Surrogate-model predictions for materials that may not exist (not first-principles results)

[ML-r²SCAN] LiYSrSe2S (Cmcm), evaluated at temperature T = 300 K: lattice thermal conductivity without isotope scattering = 2.84 W/mK